Predictions of a model fitted to DFT for real and hypothetical materials (not first-principles results).

1. In2Al3Nb5Ca10O30 (R3m): ML-r2SCAN vibrational free energy (100 K) 65 meV/atom